Q: What does ML-r2SCAN meta-GGA give for Zn2Hf8Nb (space group C2/m, No. 12)?
A: The density ρ is 12.2 g/cm³.

Q: What does ML-r2SCAN meta-GGA give for Pt8RhV2 (space group C2/m, No. 12)?
A: The T_vis of a 10 nm film is 11.0 %.

Task: estimate the ML-r2SCAN meta-GGA result for Ga9PdCe2 (space group P4/mmm, No. 123).
Answer: density ρ 7.47 g/cm³

Q: What does ML-r2SCAN+rVV10 give for ZnCaP14 (space group Pnma, No. 62)?
A: The gravimetric heat capacity at constant volume (298 K) is 0.623 J g⁻¹ K⁻¹.

Task: estimate the ML-r2SCAN meta-GGA result for Cu5Pd4Si (space group P-1, No. 2).
Answer: max. plasma freq. 5.96 eV

Task: estimate the ML-r2SCAN with HSE06 band edges result for F(S) in Pt3Nb2S8 (space group Pbam, No. 55) (remark: further charges may be stable).
Answer: charge-state transition level (0/+) under the CBM 0.27 eV

Task: estimate the ML-r2SCAN+rVV10 result for ScCs3Br6 (space group R-3c, No. 167).
Answer: energy of the next conduction band above the lowest one 0.00 eV

Task: estimate the ML-r2SCAN meta-GGA result for NbAgBaO6 (space group P312, No. 149).
Answer: vib. free energy (298 K) 27 meV/atom